Estimates from a network trained on simulations

## Cs2GeSbS4I (Pm, monoclinic)
ML-HSE06 hybrid DFT results
predicted energy band gap: 2.93 eV

## ordered Cs0.5K0.5NpH2Cl8 (P-1, triclinic)
ML-HSE06 hybrid DFT results
predicted energy band gap: 2.64 eV

## CaScO3H (P2_1/c, monoclinic)
ML-HSE06 hybrid DFT results
predicted energy band gap: 5.99 eV

## Si3Hg20Sb12P8Br36 (P2_1/c, monoclinic)
ML-HSE06 hybrid DFT results
predicted energy band gap: 1.82 eV

## Zr3Sc3Mn4Ge6 (Cmcm)
ML-HSE06 hybrid DFT results
predicted energy band gap: 0.00 eV

## V2Li2Na4SeO7 (P-1, triclinic)
ML-HSE06 hybrid DFT results
predicted energy band gap: 3.55 eV

## MnCoRh6 (Cmc21)
ML-HSE06 hybrid DFT results
predicted energy band gap: 0.00 eV

## MgSr2H2S2 (I4/mmm, tetragonal)
ML-HSE06 hybrid DFT results
predicted energy band gap: 3.69 eV

## MgK2Cl6 (Immm, orthorhombic)
ML-HSE06 hybrid DFT results
predicted energy band gap: 3.36 eV

## ordered V2NiSe1.5S4.5 (P4mm, tetragonal)
ML-HSE06 hybrid DFT results
predicted energy band gap: 0.09 eV

## Mg7AlB18Rh3 (Pm, monoclinic)
ML-HSE06 hybrid DFT results
predicted energy band gap: 0.00 eV

## FeV4K6F23 (P-3m1, trigonal)
ML-HSE06 hybrid DFT results
predicted energy band gap: 1.98 eV